Estimates from a network trained on simulations for known or invented materials.

Al0.5Tm0.5O0.6N0.6 deposited on Si
functional: ML-r²SCAN with hybrid band edges
remark: a learned potential made the glass; this method failed a lab check; 4f levels left out
electron barrier: 1.1 eV

molybdenum, dilute Nb dopant
functional: ML-DFT-r2SCAN
heat of solution from its element: -0.5 eV

Hf dissolved in Rh at 800 K
functional: ML-DFT-r2SCAN
free energy of segregation to grain boundaries: -0.3 eV

NaF(100) [Fm-3m]/SiC2N4(110) [Pn-3m] heterostructure, lattice match 2
functional: ML-r²SCAN+rVV10 with HSE06 band edges
valence offset (film less substrate): -1.0 eV